Surrogate-model predictions

zinc-blende InP, O on the P site next to an extra, interstitial Mn atom by ML-estimated HSE06 → association energy for O_P(0) + Mn_i(0) → O_P–Mn_i(0) 0.75 eV
sapphire (Al2O3), Fe on Al's site next to interstitial O by ML-HSE06 → neutral binding energy 0.47 eV
monoclinic HfO2, 1NN complex of the H_i defect with Zr substituting for Hf by surrogate HSE06 → binding energy of the complex formed via Zr_Hf(0) + H_i(-1) → Zr_Hf–H_i(-1) 0.11 eV
3C-SiC, complex of interstitial H and Cl at a site normally held by C at nearest-neighbour separation by surrogate HSE06 → pair binding energy for a Fermi level at the valence band's top -0.98 eV
HfZrO4 (Pc), one Li atom in place of a host Hf atom as a nearest neighbour of substitutional Sr on the Zr site, an ordered alloy by estimated HSE06 → charge-conserving binding energy for Li_Hf(-1) + Sr_Zr(-2) → Li_Hf–Sr_Zr(-3) 0.79 eV